Estimates from a network trained on simulations for materials that may not exist:

We ran ML-r2SCAN+rVV10 on rhombohedral MnK₄Br₆ in R-3c and found that its E_coh (SOC) is 3.14 eV per atom.